# Predictions of a model fitted to DFT for real and hypothetical materials (not calculations)

ML-r²SCAN gives MgLa₂TiO₆ (P2₁/c, no. 14) an optical permittivity ε_opt of 4.83.